Estimates for ideal, clean interfaces

| crystal | method | remark | work of separation [J/m²] |
|---|---|---|---|
| Pb(001) on CuAl2-structured Ta₂B(101) | ML-estimated r2SCAN+rVV10 | this method has passed no lab check, and failed one on pairs that react | 2.22 |
| P63/mmc Ti3Al(0001) on Pnma ScAlO3(110) | ML-estimated r2SCAN+rVV10 | this method failed a lab check: work of separation | 2.15 |
| P3̄m1 TiSe₂(0001)/P3̄m1 ZrS₂(0001) | ML-estimated r2SCAN+rVV10 | this method failed a lab check: work of separation | 0.32 |
| P4₂/mnm MnO₂(100)/P2₁/c La₂SiO₅(010) | ML-estimated r2SCAN+rVV10 | - | 1.15 |
| P213 CoSi(111) on P-3m1 CaMg2Sb2(0001) | ML-estimated r2SCAN+rVV10 | this method failed a lab check: work of separation | 1.94 |
| P6₃/mmc Be(0001)/P4₂/mnm ZnF₂(110) | ML-estimated r2SCAN+rVV10 | this method failed a lab check: work of separation | 0.8 |
| Cmcm YSi(001)/R3̄m RbLaS₂(0001) | ML-estimated r2SCAN+rVV10 | this method failed a lab check: work of separation | 0.2 |
| Im3̄m K(111)/P3̄m1 Ti₂O(0001) | ML-estimated r2SCAN+rVV10 | - | 1.26 |
| Pmmn Cu₃Al(100)/I4/m Nb₄N₅(100) | ML-estimated r2SCAN+rVV10 | - | 2.07 |
| P6₃/mmc Zr₃Al₃C₅(0001)/Pm3̄m BaSnO₃(100) | ML-estimated r2SCAN+rVV10 | this method failed a lab check: work of separation | 3.22 |
| Fm3̄m Al(100)/Fd3̄m Si(100) | ML-estimated r2SCAN+rVV10 | this method failed a lab check: work of separation | 2.61 |
| P6₃/mmc Ru(101̄0)/Fm3̄m Pd(110) | ML-estimated r2SCAN+rVV10 | - | 4.31 |